A fitted model's guesses for real and hypothetical materials:

ML-r2SCAN gives ZrAs2 [P4/nmm] an opaque-surface solar absorptance α_sol of 44 %.
ML-r2SCAN gives the La-Zn-Sn compound LaZn₆Sn₄ [P-6m2, #187] an opaque-surface solar absorptance α_sol of 28 %.
ML-r2SCAN predicts that the Sc-Zr-Cu compound ScZrCu₂ [P4/mmm, #123] has an opaque-surface solar absorptance α_sol of 43 %.
ML-r2SCAN gives the Ta-Ni-Pt compound Ta₂NiPt₃ [Pmmm, #47] an opaque-surface solar absorptance α_sol of 41 %.
ML-r2SCAN gives Co3Mn [I4/m] an opaque-surface solar absorptance α_sol of 35 %.
ML-r2SCAN predicts that the La-Cu-Ag-Mg compound La₂Cu₄AgMg₃ [P-4m2, #115] has an opaque-surface solar absorptance α_sol of 29 %.
ML-r2SCAN gives the Sc-Ni-Mn-Ga compound Sc₃Ni₂MnGa₃ [P-62m, #189] an opaque-surface solar absorptance α_sol of 44 %.
ML-r2SCAN predicts that the La-Ni-Pd compound LaNiPd [Imma, #74] has an opaque-surface solar absorptance α_sol of 41 %.
ML-r2SCAN gives CaPdPtIn2 [P4/nmm] an opaque-surface solar absorptance α_sol of 30 %.
ML-r2SCAN predicts that BaSr₂PdO₅ (barium strontium palladium oxide) [Immm, #71] has an opaque-surface solar absorptance α_sol of 81 %.
ML-r2SCAN predicts that Co2AlSn2 [P-1] has an opaque-surface solar absorptance α_sol of 48 %.
ML-r2SCAN predicts that the Sc-Ti-Ir-Zn compound ScTiIrZn [F-43m, #216] has an opaque-surface solar absorptance α_sol of 46 %.